# Output of a DFT surrogate for real and hypothetical materials (not calculations)

We ran ML-r2SCAN+rVV10 on a (110)-oriented surface of cubic Ca3GaPb (Pm-3m, cubic) and found that its work function is 2.65 eV.
When a-Ge11S27Sb13Se31Si18 is calculated with ML-r2SCAN+D3 (remark: a learned potential made the glass), the formation energy is -0.35 eV/atom.
We ran ML-r²SCAN on orthorhombic Mn2Ru6Zn (Immm, orthorhombic) and found that its plasma frequency is 2.91 eV.
We ran ML-r2SCAN+rVV10 on the Ir(111)–SnSe2 monolayer interface and found that its unrelaxed work of separation is 2.80 J/m².
When amorphous Ge61Ga13Sb6S20 is calculated with an ML model of a learned potential, the density is 4.57 g/cm³.
We ran ML-r2SCAN+rVV10 on the (001) surface of La6As3PS2 (C2/m) and found that its work function is 2.97 eV.
We ran ML-r²SCAN on rhombohedral CaPt3Si7 (R-3c, rhombohedral) and found that its plasma frequency is 2.15 eV.
We ran ML-r²SCAN on a neutral Bi-site vacancy in hexagonal BiC2Hf4Sb (P-6m2, hexagonal) (in the bismuth-rich limit) and found that its formation energy is 0.72 eV.
When tetragonal Ag2CuPt3 (I-4, tetragonal) is calculated with ML-r²SCAN, the bulk modulus is 186 GPa.
When Mn8ReBr7F13 (P2) is calculated with ML-r2SCAN+U and HSE06, the static dielectric constant is 8.5.
We ran ML-r2SCAN+rVV10 on a learned potential's paths on Se migration by the interstitial mechanism in HgZnSe2 (R3m) (path: the easiest) and found that its migration barrier is 0.18 eV.
We ran ML-r²SCAN on MnIn3Ir2Pd4 (I4/mmm) and found that its bulk modulus is 168 GPa.
We ran ML-r2SCAN+rVV10 with HSE06 band edges on the TiTe2–GaSe monolayer interface (remark: this method failed a lab check) and found that its electron barrier is 1.58 eV.
When the junction between AlAsP (50% P) and Al0.125Ga0.875As0.125P0.875, pseudomorphic on GaAs(110) is calculated with ML-HSE06 + SOC (remark: this method failed a lab check), the electron barrier from the first layer into the second is 0.20 eV.
We ran ML-r2SCAN with HSE06's shift on amorphous Ca29Se66S5 (remark: a learned potential made the glass; this method failed a lab check) and found that its estimated Tauc gap is 1.97 eV.
When a (30-2)-oriented surface of triclinic C12H10N2O5 (P-1, triclinic) is calculated with an ML model of the study of adsorption in HSE06+D4 (starting from r2SCAN+rVV10's structures), the adsorption energy of CO by HSE06+D4 is -0.22 eV.